Al0.5Ga0.5As0.4375Sb0.5625/InxGa1−xSb (x = 0.0625) interface, coherently strained to (001)-oriented InP; ML-HSE06 + SOC (remark: this method failed a lab check); valence band lineup (Al0.5Ga0.5As0.4375Sb0.5625 measured from In0.0625Ga0.9375Sb): -0.66 eV
cubic CaCd3O4 (P-43m), interstitial Cd (Cd_i); ML-DFT-HSE06 (remark: further charges may be stable); (+/0) charge transition level above the VBM: 1.94 eV
interface between Ba(110) and La2SiO5(100); ML-r²SCAN+rVV10 (remark: this method failed a lab check); interfacial work of separation: 0.92 J m⁻²
rhombohedral LaAlO3(0001) covered by antiperovskite Ti3InN(110); ML-r²SCAN+rVV10 with HSE06 band edges (remark: this method failed a lab check); n-type SBH: 0.88 eV
monoclinic HgFe2Br8 (C2/m); ML-r²SCAN+U+rVV10 and HSE06; low-frequency dielectric constant: 7.2
hexagonal zirconium (Zr) (P6_3/mmc), S in dilute solid solution; ML-DFT-r2SCAN; solution energy E_sol (elemental solute reference): -1.31 eV
amorphous Se46Te31Ge23; ML-r²SCAN+rVV10 (remark: a learned potential made the glass); energy of formation from the elements: -0.08 eV/atom
Ba2Zn3O5 (P4/mbm); ML-HSEsol; estimated band gap: 2.72 eV
monoclinic In2AgIrO6 (C2/m); ML-r²SCAN+U (remark: without LO-TO splitting); highest Γ-point phonon frequency: 666 1/cm
orthorhombic Sc2V3O8 (Cmc2_1), interchange of one V atom and one Sc atom, charge: 0; ML-r²SCAN+U; close anti-site pair energy: 0.56 eV
orthorhombic Rb2Ag2HfTe4 (Ima2); ML-DFT-r2SCAN; compression modulus: 18.1 GPa
amorphous S46Ge29Ag13Te12; ML-r²SCAN with HSE06's shift (remark: a learned potential made the glass; this method failed a lab check); estimated band gap energy by the Tauc method: 1.14 eV
Pnma YCuS2(001) on P63/mmc MoSe2(0001); ML-r²SCAN+rVV10 (remark: this method failed a lab check); interfacial work of separation: 0.29 J m⁻²
K2Rb2Si5O12 (P1); ML-DFT-HSE06; estimated band gap: 6.09 eV
monoclinic CoPaTi2O8 (C2/m); ML-r²SCAN+U; estimated band gap: 1.41 eV
tetragonal Np2GaGe2 (P4/mbm); ML-DFT-PBEsol; compression modulus: 95 GPa
orthorhombic barium monogermanide (BaGe) (Pnma); ML-DFT-r2SCAN; compression modulus: 33.9 GPa
Pd5B2/InGaP2(001) contact; ML-DFT-r2SCAN; interfacial energy: 0.42 J m⁻²
amorphous Ga2O3-SnO2-ZnO (37 mol% Ga2O3 and 24.7 mol% ZnO, balance SnO2); ML-r²SCAN+rVV10 (remark: a learned potential made the glass); material density: 5.80 g/cm^3
Si2Te3RuS3 (P213); an ML model of an optimally tuned hybrid with spin-orbit coupling; estimated band gap: 1.60 eV
monoclinic ZrBeZn14Ge14Sb7P23 (P2_1); ML-DFT-r2SCAN; low-frequency dielectric constant: 13.9
AgTeSeO6 (P-31c), (0001) surface; ML-RPBE; RPBE adsorption energy of O: 3.50 eV
Ta2Ni3S8 (Pbam), at 300 K; ML-DFT-r2SCAN; isotope-pure lattice thermal conductivity (LTC): 17.2 W/m-K
amorphous Si0.6Se0.4; ML-r²SCAN+D3 (remark: a learned potential made the glass); form. energy: -0.26 eV/atom
monoclinic Hg2NpO4 (C2/c); ML-r²SCAN+rVV10; hole mass: 2.37 m₀
YInTeS (R3m), interstitial Y; ML-DD-RSH-CAM (remark: further charges may be stable); (+/0) charge transition level above the VBM: 0.90 eV
monoclinic KPo2As2AuBr4 (Cc); ML-r²SCAN+rVV10; electron band mass: 0.32 m₀
P4/mmm MnPd(001) on Pm-3m SrTiO3(100); ML-r²SCAN+rVV10 with HSE06 band edges (remark: this method failed a lab check); n-type SBH: 0.21 eV
crystalline Ta3BeN4 on amorphous Al2O3 with 7 O/nm² between them; ML-DFT-r2SCAN (remark: a learned potential made the glass; this method failed a lab check); effective work function (EWF): 5.30 eV
monoclinic hafnium orthosilicate (HfSiO4) (C2/m), (10-1) slab; ML-DFT-r2SCAN; COOH adsorption energy using the regularized-restored SCAN (r²SCAN) functional: 0.42 eV
Sc2SiSe (R-3m), (10-14) surface; ML-DFT-r2SCAN; work function Φ: 4.20 eV
cesium sodium scandium chloride (#225), Sc on the Na site, in the growth that favours it most; ML-r²SCAN with HSE06 band edges (remark: further charges may be stable); ΔH_f (E_F = E_VBM + E_g/2): -2.35 eV